Na(110) deposited on TiO₂(101) (anatase type) was studied in ML-r2SCAN+rVV10 (remark: this method failed a lab check), where its interface separation energy equals 1.12 J m⁻². Within ML-r2SCAN, CLiNbO₇Zr (P2₁) is found to have a mh* of 6.1 m0. Within ML-r2SCAN, the GaAs(110)–Au₃In interface is found to have an energy per unit interface area of 0.55 J m⁻². Within an ML model of a dielectric-dependent hybrid with spin–orbit coupling, the β-AlIn₀.₂₅Ga₀.₇₅O₃/β-Ga₂O₃ heterojunction grown on β-In₀.₅Ga₁.₅O₃(010) (remark: this method failed a lab check) is found to have an electron barrier from β-AlIn₀.₂₅Ga₀.₇₅O₃ into β-Ga₂O₃ of -0.62 eV. Within ML-r2SCAN, the Sc-Mg-Ga compound ScMg₂Ga (P4/mmm) is found to have a shear modulus G of 39.8 GPa. MgIrF6 (P2/c) was studied in ML-r2SCAN (remark: without LO-TO splitting), where its highest-frequency Γ mode without LO–TO splitting equals 661 1/cm. SnNbF7 (P21/m) was studied in ML-HSE06, where its estimated energy band gap equals 4.59 eV. The (102) surface of Nb-Rh-Zn compound NbRhZn₂ (P4/mmm) was studied in ML-r2SCAN, where its E_vac − EF equals 4.58 eV. Within ML-r2SCAN, a-In₂₆As₁₈Se₅₆ (at.%) (remark: a learned potential made the glass) is found to have a low-frequency dielectric constant of 17.1. B₃Cs₃S₃Sr₄Te₇ (P1) was studied in ML-r2SCAN+rVV10, where its CBM effective mass equals 1.17 m0. Within ML-r2SCAN, a neutral O vacancy in BTO (Imma) (O-rich chemical potentials) is found to have a formation enthalpy of 5.00 eV. Within ML-r2SCAN+rVV10, a-N₃₀H₂₄B₂₄Si₂₂ (1.552 g/cm3) (remark: a learned potential made the glass) is found to have a tensile modulus of 48.7 GPa.